Estimates for ideal, clean interfaces

[surrogate r²SCAN+rVV10] L12 VIr3 (100) on tetragonal trinickel phosphide (100): work of separation = 4.76 J/m²
[surrogate r²SCAN+rVV10] copper (111) on scheelite-structured barium tungstate (101) (remark: this method failed a lab check: a work of adhesion's change between two substrates): work of separation = 0.5 J/m²
[surrogate r²SCAN+rVV10] cubic TaIr3 (111) on tetragonal zinc fluoride (101) (remark: this method failed a lab check: work of separation): work of separation = 1.5 J/m²
[surrogate r²SCAN+rVV10] cubic TmAu (111) on hexagonal molybdenum diselenide (0001) (remark: this method failed a lab check: work of separation): work of separation = 1.27 J/m²
[surrogate r²SCAN+rVV10] tetragonal Hf2Ge (112) on trigonal platinum diselenide (0001): work of separation = 2.08 J/m²
[surrogate r²SCAN+rVV10] tetragonal tin dioxide (100) on rhombohedral KPrTe2 (10-14): work of separation = 0.96 J/m²
[surrogate r²SCAN+rVV10] MAX-phase Zr2InN (0001) on B2 TiRe (100): work of separation = 4.92 J/m²
[surrogate r²SCAN+rVV10] cubic rhodium silicide (110) on cubic cesium lead bromide (110) (remark: this method failed a lab check: work of separation): work of separation = 0.51 J/m²
[surrogate r²SCAN+rVV10] fcc copper (100) on chalcopyrite zinc tin antimonide (100) (remark: this method failed a lab check: work of separation): work of separation = 1.57 J/m²
[surrogate r²SCAN+rVV10] cubic lanthanum monosulfide (100) on cubic gallium antimonide (100) (remark: this method failed a lab check: work of separation): work of separation = 1.5 J/m²
[surrogate r²SCAN+rVV10] P21/c Ca3WO6(010) on P-4m2 CdZnTe2(100) [zincblende (110)]: work of separation = 0.52 J/m²
[surrogate r²SCAN+rVV10] cobalt aluminide (110) on MnP-structured nickel monosilicide (011) (remark: this method has passed no lab check, and failed one on pairs that react): work of separation = 3.58 J/m²
[surrogate r²SCAN+rVV10] orthorhombic hafnium disilicide (001) on tetragonal zirconium trialuminide (001): work of separation = 2.51 J/m²
[surrogate r²SCAN+rVV10] P4/mmm TiAl(101) on R-3c Ni3C(01-12): work of separation = 4.49 J/m²
[surrogate r²SCAN+rVV10] hexagonal BaAg5 (0001) on trigonal Ti6O (0001): work of separation = 3.1 J/m²
[surrogate r²SCAN+rVV10] P42/mnm TaO2(110) on P63/mmc ScTe(10-11): work of separation = 1.95 J/m²
[surrogate r²SCAN+rVV10] cubic LaMg2 (111) on hexagonal neodymium (0001): work of separation = 1.71 J/m²
[surrogate r²SCAN+rVV10] rhombohedral AgScO2 (01-12) on β-Lu2Si2O7 (010): work of separation = 1.56 J/m²
[surrogate r²SCAN+rVV10] Pnma LaCrO3(100) on Pnma NdGaO3(001): work of separation = 3.27 J/m²
[surrogate r²SCAN+rVV10] orthorhombic hafnium pentatelluride (010) on orthorhombic AuSn4 (001): work of separation = 0.34 J/m²
[surrogate r²SCAN+rVV10] orthorhombic lithium triborate (100) on tetragonal potassium tetrachloroplatinate (201): work of separation = 0.39 J/m²
[surrogate r²SCAN+rVV10] CsCl-type NdCd (111) on hexagonal tungsten disulfide (0001) (remark: this method failed a lab check: work of separation): work of separation = 1.31 J/m²
[surrogate r²SCAN+rVV10] cubic TiRu (100) on tetragonal Ti4O5 (001): work of separation = 3.48 J/m²
[surrogate r²SCAN+rVV10] hexagonal tantalum diboride (0001) on hexagonal niobium gallium carbide (0001): work of separation = 6.77 J/m²
[surrogate r²SCAN+rVV10] R-3m Pt3Te4(0001) on P63/mmc Zr3Al3C5(0001): work of separation = 1.47 J/m²
[surrogate r²SCAN+rVV10] R-3c LaCuO3(11-20) on Cmcm ScGe(111): work of separation = 3.76 J/m²
[surrogate r²SCAN+rVV10] tetragonal tantalum dioxide (101) on tetragonal ditantalum silicide (112): work of separation = 3.35 J/m²
[surrogate r²SCAN+rVV10] nickel (001) on Ti-terminated 211 MAX-structured Ti2AlC (0001) (remark: this method has passed no lab check, and failed one on pairs that react): work of separation = 5.3 J/m²
[surrogate r²SCAN+rVV10] monoclinic Pt6Si5 (001) on cubic lithium chloride (100) (remark: this method failed a lab check: work of separation): work of separation = 0.37 J/m²
[surrogate r²SCAN+rVV10] cubic HoTl (110) on hexagonal magnesium (0001): work of separation = 1.47 J/m²
[surrogate r²SCAN+rVV10] fcc cobalt (110) on orthorhombic iron diphosphide (010) (remark: this method failed a lab check: work of separation): work of separation = 3.37 J/m²
[surrogate r²SCAN+rVV10] antiperovskite Ti3AlN (110) on zinc-blende beryllium telluride (110) (remark: this method failed a lab check: work of separation): work of separation = 2.11 J/m²